ML-r²SCAN gives thorium oxide selenide (space group P4/nmm) a distance to the next conduction band of 0.96 eV.
ML-r²SCAN gives PbPN4 (space group P21/c) a Debye temperature of 350 K.
ML-r²SCAN predicts that MgZnGaSn (space group P3) has an interband ε2 (0.75 eV) of 90.
ML-r²SCAN predicts that BaMg2MoN4 (space group Pmn21) has a hole polaron mass of 3.48 m_e.
ML-r²SCAN gives O3In2Au2 (space group Cmmm) a reflectance (dip in reflectance) of 22.5 %.
ML-r²SCAN gives Cs3Mn2O4 (space group P2_1/c) a Young's modulus of 38.7 GPa.
ML-r2SCAN+U predicts that Ca2NiO4 (space group Imma) has a vibrational free energy (200 K) of 57.7 meV/atom.
ML-r2SCAN+rVV10 gives amorphous 70.9ZnO–11Ga2O3–12.8MgO–5.2In2O3 (mol%) (remark: a learned potential made the glass) a mean coordination of the cations of 4.36.